Predictions of a model fitted to DFT for known or invented materials:

amorphous Si54Al36Ni10 oxynitride with 42% N by ML-r2SCAN (remark: a learned potential made the glass) → static relative permittivity εr 8.0
amorphous TiTeOxNy (Ti:Te = 59:41, O:N = 92:8) by ML-r2SCAN (remark: a learned potential made the glass) → static relative permittivity εr 25.9
a-(SiO2)0.81(Y2O3)0.125(La2O3)0.065 by ML-r2SCAN (remark: a learned potential made the glass) → static relative permittivity εr 8.5
amorphous Cu89Al11 oxynitride with 51% N by ML-r2SCAN (remark: a learned potential made the glass) → static relative permittivity εr 14.5
amorphous In₀.₄Li₀.₃₇P₀.₂₃O₁.₃₆ by ML-r2SCAN (remark: a learned potential made the glass) → static relative permittivity εr 10.7
amorphous In₉S₅₁Sb₄₀ by ML-r2SCAN (remark: a learned potential made the glass) → static relative permittivity εr 25.8
amorphous Ge₄₆Se₂₂Te₃₂ by ML-r2SCAN (remark: a learned potential made the glass) → static relative permittivity εr 26.6
amorphous Sc82Ge18 oxynitride with 7% N by ML-r2SCAN (remark: a learned potential made the glass) → static relative permittivity εr 18.1
amorphous Hf43Sb31Te26 by ML-r2SCAN (remark: a learned potential made the glass) → static relative permittivity εr 20.6
amorphous Ge55In45 oxide by ML-r2SCAN (remark: a learned potential made the glass) → static relative permittivity εr 11.5
amorphous W58Al42 oxynitride with 22% N by ML-r2SCAN (remark: a learned potential made the glass) → static relative permittivity εr 11.0
amorphous In96Si4 oxide by ML-r2SCAN (remark: a learned potential made the glass) → static relative permittivity εr 15.7
amorphous Ta₀.₅₁Ge₀.₄₉O₂.₂₅₅ by ML-r2SCAN (remark: a learned potential made the glass) → static relative permittivity εr 11.4
amorphous Nb₀.₉Ta₀.₁O₂.₅ by ML-r2SCAN (remark: a learned potential made the glass) → static relative permittivity εr 24.2
amorphous Al₀.₅₅Nb₀.₄₅O₁.₉₅ by ML-r2SCAN (remark: a learned potential made the glass) → static relative permittivity εr 14.1
amorphous Ti₀.₅₃B₀.₄₇O₁.₇₆₅ by ML-r2SCAN (remark: a learned potential made the glass) → static relative permittivity εr 13.6
amorphous Ge11Sb89 by ML-r2SCAN (remark: a learned potential made the glass) → static relative permittivity εr 33.6
amorphous Co₅Zr₉₅ (ρ = 2.427 g/cm³) by ML-r2SCAN (remark: a learned potential made the glass) → static relative permittivity εr 17.1
amorphous CaSiTiOxNy (Ca:Si:Ti = 48:42:10, O:N = 76:24) by ML-r2SCAN (remark: a learned potential made the glass) → static relative permittivity εr 11.5
amorphous Ge60In40 oxide by ML-r2SCAN (remark: a learned potential made the glass) → static relative permittivity εr 10.9
amorphous Fe₅₂H₂₇Ti₂₁ (ρ = 2.045 g/cm³) by ML-r2SCAN (remark: a learned potential made the glass) → static relative permittivity εr 14.3
amorphous Zr75P25 oxide by ML-r2SCAN (remark: a learned potential made the glass) → static relative permittivity εr 16.6
amorphous Ni66B21Sr13 oxide by ML-r2SCAN (remark: a learned potential made the glass) → static relative permittivity εr 10.5
amorphous In₀.₆Sn₀.₂₄Zr₀.₁₆O₁.₇ by ML-r2SCAN (remark: a learned potential made the glass) → static relative permittivity εr 17.0